Surrogate-model predictions

At the ML-estimated HSE level, a pair made of O-site C and La-site Zn in hexagonal lanthanum(III) oxide in P-3m1 shows an association energy for neutral defects (> 0 is attractive) of 3.69 eV.
According to estimated HSE, a pair made of O-site I and Hf-site Lu in hafnium dioxide in Pca2<sub>1</sub> (remark: shallow levels aren't counted) has an E(2+/0) - E<sub>VBM</sub> of 1.24 eV.
According to ML-predicted HSE, a pair made of O-site C and Sn-site Si in rutile stannic oxide has an association energy for (C<sub>O</sub>–Si<sub>Sn</sub>)<sup>6+</sup> from C<sub>O</sub><sup>6+</sup> + Si<sub>Sn</sub><sup>0</sup> (> 0 is attractive) of 1.88 eV.
According to estimated HSE, Mn migration by the interstitial mechanism in AlN in P63mc (wurtzite, charge +2) has a migration barrier of 2.07 eV.
At the ML-predicted HSE level, Cl on O's site next to Cu on Y's site in cubic Y2O3 in Ia-3 (remark: shallow levels aren't counted) shows an E(−/2−) - E<sub>VBM</sub> of 5.55 eV.
According to ML-predicted r²SCAN, Ru<sub>i</sub> migration in 3C-carborundum (+1 charge state) has a migration barrier of 2.16 eV.
At the estimated HSE level, Br migration by the interstitial mechanism in GeO2 in P42/mnm (rutile, charge -1) shows a migration barrier of 0.36 eV.
According to ML-estimated HSE, a pair made of Be at a substitutional site and In at a substitutional site in germanium (remark: shallow levels aren't counted) has an E(2−/3−) - E<sub>VBM</sub> of 0.5 eV.
According to estimated HSE, a pair made of Al-site Si and interstitial Mn in alpha-aluminium oxide in R-3c (remark: shallow levels aren't counted) has an E(−/2−) - E<sub>VBM</sub> of 7.36 eV.
At the surrogate HSE level, a pair made of Ga-site Cu and Ga-site Ta in gallium(III) arsenide shows an association energy for neutral defects (> 0 is attractive) of 2.06 eV.
According to ML-estimated HSE, a pair made of interstitial Cu and interstitial Li in cadmium(II) telluride (remark: shallow levels aren't counted) has an E(2+/0) - E<sub>VBM</sub> of 1.45 eV.
At the surrogate HSE level, the Ge–vacancy pair in cubic diamond (carbon) (remark: shallow levels aren't counted) shows an E(+/0) - E<sub>VBM</sub> of 0.3 eV.
According to ML-predicted HSE, a pair made of Si-site Ta and Zr-site W in zircon (ZrSiO<sub>4</sub>) (remark: shallow levels aren't counted) has an E(2+/+) - E<sub>VBM</sub> of 3.44 eV.
At the ML-HSE level, a pair made of Sb-site Se and Ga-site Sn in gallium(III) antimonide shows an association energy for (Se<sub>Sb</sub>–Sn<sub>Ga</sub>)<sup>0</sup> from Se<sub>Sb</sub><sup>+</sup> + Sn<sub>Ga</sub><sup>+</sup> + 2 e⁻ (> 0 is attractive) of 0.33 eV.
According to estimated HSE, a pair made of O-site Ga and interstitial Cu in quartz (silicon dioxide) in P3<sub>2</sub>21 has an association energy for (Ga<sub>O</sub>–Cu<sub>i</sub>)<sup>2-</sup> from Ga<sub>O</sub><sup>-</sup> + Cu<sub>i</sub><sup>-</sup> (> 0 is attractive) of 0.48 eV.
At the ML-HSE level, C on Si's site next to Sb on Si's site in beta-Si3N4 in P63/m shows an association energy for (C<sub>Si</sub>–Sb<sub>Si</sub>)<sup>5-</sup> from C<sub>Si</sub><sup>2-</sup> + Sb<sub>Si</sub><sup>3-</sup> (> 0 is attractive) of 0.13 eV.
At the ML-estimated HSE level, a pair made of Au at a substitutional site and Pt at a substitutional site in elemental silicon (remark: shallow levels aren't counted) shows an E<sub>CBM</sub> - E(−/2−) of 0.1 eV.
According to ML-predicted HSE, Ta<sub>i</sub> migration in bulk 2H-tungsten disulphide (+1 charge state) has a migration barrier of 1.54 eV.
According to ML-estimated HSE, a pair made of Ti-site Li and Ti-site Zn in anatase titania in I4<sub>1</sub>/amd has an association energy for (Li<sub>Ti</sub>–Zn<sub>Ti</sub>)<sup>5-</sup> from Li<sub>Ti</sub><sup>3-</sup> + Zn<sub>Ti</sub><sup>2-</sup> (> 0 is attractive) of -0.49 eV.
According to ML-predicted HSE, a pair made of N-site P and B-site Ta in hexagonal boron nitride has an association energy for (P<sub>N</sub>–Ta<sub>B</sub>)<sup>2-</sup> from P<sub>N</sub><sup>0</sup> + Ta<sub>B</sub><sup>2-</sup> (> 0 is attractive) of 1.74 eV.
According to ML-estimated HSE, a pair made of W-site Hf and interstitial vanadium in 2H-tungsten(IV) selenide has an association energy for (Hf<sub>W</sub>–vanadium<sub>i</sub>)<sup>+</sup> from Hf<sub>W</sub><sup>-</sup> + vanadium<sub>i</sub><sup>2+</sup> (> 0 is attractive) of 1.32 eV.
According to ML-HSE, a pair made of O-site As and Sc-site Mg in C-type scandium(III) oxide has an association energy for (As<sub>O</sub>–Mg<sub>Sc</sub>)<sup>4+</sup> from As<sub>O</sub><sup>5+</sup> + Mg<sub>Sc</sub><sup>-</sup> (> 0 is attractive) of 2.58 eV.
At the estimated HSE level, a pair made of O-site Te and interstitial C in hafnium orthosilicate in I4<sub>1</sub>/amd shows an association energy for E<sub>F</sub> at midgap (> 0 is attractive) of 1.26 eV.
At the estimated HSE level, Ge on Hf's site next to Ti on Zr's site in HfZrO4 in Pc (an ordered alloy) (remark: shallow levels aren't counted) shows an E(0/−) - E<sub>VBM</sub> of 3.85 eV.